Estimated by a model fitted to DFT

La2O3 [P-3m1], phosphorus migration by the vacancy mechanism, hexagonal, on O's site, paired with a vacancy of O, charge +1 | ML-estimated HSE06 | rate-limiting migration barrier 1.47 eV
wurtzite ZnO [P63mc], La_Zn-Co_i complex | estimated HSE06 | association energy for La_Zn(+1) + Co_i(+1) + e⁻ → La_Zn–Co_i(+1) -0.5 eV
monoclinic ZrO2, nearest-neighbour pair of the Ba_Zr substitutional defect and Hf at a site normally held by Zr | estimated HSE06 (remark: shallow levels aren't counted) | thermodynamic 0/-2 level above the valence band 1.59 eV
silicon, Pt_Si-Si_i complex | ML-estimated HSE06 | binding energy (positive if they attract) (between neutral defects) 2.51 eV
h-BN [P63/mmc], substitutional beryllium on the boron sublattice paired with a Cu_i interstitial | ML-HSE06 | complex binding energy for total charge +1 2.95 eV
diamond, complex of a Si_C substitution and interstitial lithium | surrogate HSE06 (remark: shallow levels aren't counted) | position of the 0/-1 level above the VBM 4.41 eV
4H-SiC, Be on Si's site next to Zr on Si's site | surrogate HSE06 | binding energy with the Fermi level at mid-gap 0.3 eV
bixbyite Sc2O3, complex of a missing Sc atom and a Cu_i interstitial | ML-HSE06 (remark: shallow levels aren't counted) | position of the +2/0 level above the VBM 1 eV
β-Si3N4, nearest-neighbor pair of a vacancy on the nitrogen site and iron at a silicon site | ML-HSE06 (remark: shallow levels aren't counted) | transition level above valence band (-2/-3) 4.66 eV
HfO2 [Pca21], extra Cr atom between lattice sites paired with an interstitial C atom at nearest-neighbour distance | ML-HSE06 (remark: shallow levels aren't counted) | +7/+6 level, VBM-referenced 1.39 eV
bixbyite In2O3 [Ia-3], La_In-Mg_In pair | ML-estimated HSE06 | binding energy (attraction positive) for La_In(0) + Mg_In(-1) → La_In–Mg_In(-1) 0.09 eV
alpha-quartz SiO2 [P3221], interstitial O adjacent to the F_i defect | ML-estimated HSE06 | binding energy (attraction positive) for F_i(0) + O_i(+1) → F_i–O_i(+1) 1.4 eV
alpha-Al2O3, Mo_Al-Mn_i complex | ML-estimated HSE06 | pair binding energy at total charge +3 -0.48 eV
BeO, -2 state of Ge in interstitial configuration, wurtzite | ML-HSE06 | long-range migration barrier 1.65 eV
rhombohedral LaAlO3, nearest-neighbor pair of a Ca atom occupying a La site and an As_Al substitution | ML-estimated HSE06 (remark: shallow levels aren't counted) | E(-1/-3) − E_VBM 4.9 eV
wurtzite AlN, nearest-neighbor pair of a P_N substitution and As at a N site | ML-predicted HSE06 | binding energy with the Fermi level at mid-gap 0 eV
Hf0.5Zr0.5O2 in hafnia's polar orthorhombic form, with Hf and Zr in alternate (001) planes, Sr_Hf-Zn_Zr pair | estimated HSE06 | binding energy of the neutral pair 1.41 eV
Cu2O, Pt in interstitial configuration carrying total charge 0, cuprite | ML-predicted r2SCAN | migration enthalpy 0.77 eV
SnO [P4/nmm], +1 state of Br substituting O and migrating via a O vacancy, tetragonal | ML-estimated r2SCAN | migration barrier 1.98 eV
zinc-blende GaAs [F-43m], first-neighbour pair formed by C substituting for As and Ta occupying one Ga site | ML-predicted HSE06 | charge-conserving binding energy for C_As(-1) + Ta_Ga(+1) → C_As–Ta_Ga(0) 0.41 eV
CdTe [F-43m], mobile interstitial S with charge +2, zinc-blende | ML-predicted r2SCAN | energy barrier for diffusion (excluding formation) 0.89 eV
InGaZnO4 [P2/m], Na occupying one Zn site directly beside a vacancy left by a missing O atom, an ordered alloy | ML-HSE06 | stabilization energy of the pair in Na_Zn(-1) + v_O(0) → Na_Zn–v_O(-1) 0.21 eV
bulk 2H-MoS2, extra Be atom between lattice sites and the Zn-on-Mo substitution side by side | ML-HSE06 | binding energy of the pair in charge state 0 2.38 eV
wurtzite GaN, nearest-neighbour configuration of Ni substituting for Ga and substitutional Li on the Ga site | ML-estimated HSE06 | complex binding energy for total charge +1 0.84 eV